Estimated by a model fitted to DFT

InGaZnO4 (space group P2/m), nearest-neighbor pair of substitutional Sr on the In sublattice and Sn at a Ga site, an ordered alloy
functional: estimated HSE06
remark: shallow levels aren't counted
transition level above valence band (+1/0): 0.2 eV

HfZrO4 (space group Pc), C_O-Mn_Hf complex, an ordered alloy
functional: estimated HSE06
remark: shallow levels aren't counted
0/-1 thermodynamic level (from VBM): 3.64 eV

polar orthorhombic HfO2, single As atom replacing O immediately neighbouring the Br_O substitutional defect
functional: surrogate HSE06
remark: shallow levels aren't counted
transition level above valence band (+4/+2): 1.96 eV

silicon, complex of a B atom occupying a Si site and I at a Si site
functional: surrogate HSE06
remark: shallow levels aren't counted
energy of the +2/+1 transition above the valence band top: 0.72 eV

3C-SiC (space group F-43m), Fe at an interstitial site in the first coordination shell of C at a site normally held by Si
functional: estimated HSE06
remark: shallow levels aren't counted
ε(+2/+1) referenced to the valence band edge: 1 eV

monoclinic ZrO2, N_O-Ni_i pair
functional: ML-HSE06
remark: shallow levels aren't counted
ε(+3/+1) above the valence band maximum: 1.38 eV

alpha-Al2O3 (space group R-3c), complex of interstitial fluorine and an extra, interstitial nitrogen atom
functional: estimated HSE06
remark: shallow levels aren't counted
transition level above valence band (0/-1): 3.72 eV